Os(0001) on YOF(0001) (rhombohedral oxyfluoride structure); ML-r2SCAN+rVV10 with HSE06 band edges; electron injection barrier: 3.43 eV
CdHgS2 [Pmc21], Cd and Hg on each other's sites, charge: 0; ML-r²SCAN; energy required to interchange two atoms on nearby lattice sites: -0.01 eV
CuYNaCl5 [C2/c, monoclinic]; ML-HSE; predicted band gap E_g: 3.97 eV
single-layer bismuth oxybromide on a Td-WTe2 electrode; ML-r2SCAN+rVV10; work of adhesion W_adh for rigid separation: 0.21 J m⁻²
YNi2Ge [P63/mmc, hexagonal]; ML-r²SCAN; elastic shear modulus: 55 GPa
Cu3HfTa2 [P4/mmm, tetragonal]; ML-r²SCAN; plasma frequency: 4.84 eV
Al4Bi2O9 [Pbam, orthorhombic], point defect Ge(Bi); ML-DD-RSH-CAM (remark: further charges may be stable); transition level ε(0/+) measured from the VBM: 2.27 eV
Zn2OSe [I-42d, tetragonal], (101) surface plane, from the bulk band edges; ML-r²SCAN; IP: 6.03 eV